# Surrogate-model predictions

Formula, Symmetry, System, Theory, Remark, Result
amorphous S56Ge11Se33, -, -, ML-r²SCAN+D3, a learned potential made the glass, formation energy -0.02 eV/atom
Co1 Nb4 S4, C2/m, "neutral missing Nb atom, Nb-rich chemical potentials", ML-r²SCAN+rVV10, -, defect formation energy 2.32 eV
Sc24V2O41, I41/amd, -, ML-PBEsol, -, energy of formation -3.48 eV per atom
sodium selenide, Fm-3m, interstitial H atom, ML-HSE06, further charges may be stable, transition level above valence band (+1/0) 1.79 eV
Pm-3m YZn(110) on F-43m CdTe(110), -, -, ML-r²SCAN+rVV10, this method failed a lab check, work of separation 1.40 J/m²
Cl5 Cs1 Sn2, I4/mcm, "(102) facet, from the bulk band edges", ML-HSE06, -, ionization potential 6.63 eV
Mn2Ta, I4/mmm, (001) surface, ML-LDA, -, surface energy 3.07 J/m²
interface between Si0.6Ba0.4O1.6 and single-layer MoS2, -, -, ML-r²SCAN with hybrid band edges, a learned potential made the glass; this method failed a lab check, electron barrier 3.38 eV
As1 P1 V1 W1, P1, -, ML-r2SCAN, -, shear modulus 109 GPa
N-terminated MoN(11−20) with a RuAl(110) overlayer, -, -, ML-r²SCAN+rVV10, this method failed a lab check, work of separation 2.68 J/m²
Ca4 O6 Po1, R-3c, -, ML-r2SCAN, -, electronic permittivity 4.34
rhodium metal, Fm-3m, Si at infinite dilution, ML-r2SCAN, -, heat of solution from its element -1.57 eV
Rh(001) on BaWO4(001) (scheelite structure), -, -, ML-r²SCAN+rVV10 with HSE06 band edges, -, electron barrier 2.35 eV
Ti3Au on InAs(110), -, -, ML-r2SCAN, -, interface energy 0.02 J/m²
PaIBr2Cl, Aea2, -, ML-r²SCAN+rVV10, -, energy of formation -1.68 eV per atom
Er2HfS5, Pnma, (013) surface, an ML model of the study of adsorption in HSE06 (starting from r²SCAN's structures), -, adsorption energy of S by HSE06 0.15 eV
"crystalline ZrMo/ZrO2, with 7 interfacial O atoms per nm²", -, -, ML-r2SCAN, a learned potential made the glass, unrelaxed work of separation 3.58 J/m²
Mg1 Se3 Si1, I4/mmm, -, ML-r²SCAN+rVV10, -, predicted band gap 1.71 eV
Cl2 Si2 Th1, C2/m, -, ML-HSE06, -, predicted band gap 0.69 eV
TlInAs2O7, P-1, -, ML-r2SCAN, -, hole mass 6.0 m_e
YSc3Po6, P1, -, ML-HSE06, -, predicted band gap 0.72 eV
amorphous 63.9Al2O3·21.3MgO·14.8SiO2, -, -, ML-r²SCAN with HSE06's shift, a learned potential made the glass; this method failed a lab check, predicted Tauc gap 5.48 eV
β-Al1.25Ga0.75O3/β-Al1.25In0.25Ga0.5O3 on β-Al0.75Ga1.25O3(010), -, -, an ML model of a dielectric-dependent hybrid + SOC, this method failed a lab check, electron barrier from the first layer into the second -0.63 eV
CaTiO3/LiSbO3 heterojunction on a (001) KTaO3 substrate, -, -, an ML model of a dielectric-dependent hybrid + SOC, this method failed a lab check, hole barrier from the first layer into the second 0.64 eV
Ga3 Mn2 Pt4, C2/m, -, ML-r2SCAN, -, predicted band gap 0.00 eV
NiAl(110) on MgWO4(010) (wolframite structure), -, -, ML-r²SCAN+rVV10 with HSE06 band edges, -, electron barrier 0.63 eV
Mo2 Os1 Pt3, I4/mmm, -, ML-r2SCAN, -, energy of formation -0.21 eV per atom
barium orthosilicate, P21/c, "(010) facet, from the bulk band edges", ML-r2SCAN, -, ionization potential 4.31 eV
Ca2 Li1 Si2, C2/m, -, ML-r2SCAN, -, shear modulus 34.3 GPa
P63mc CdS(11-20) on P63/mmc LaSeF(10-10), -, -, ML-r²SCAN+rVV10 with HSE06 band edges, -, valence offset (film less substrate) -0.57 eV
Al3 B8 Nb3 Ni4, R-3m, "single B ↔ Nb site swap, charge: 0", ML-r2SCAN, -, energy to exchange two nearby atoms 5.58 eV
Br1 F1 Fr1, I4/mmm, "(411) facet, from the bulk band edges", ML-HSE06, -, ionization potential 6.33 eV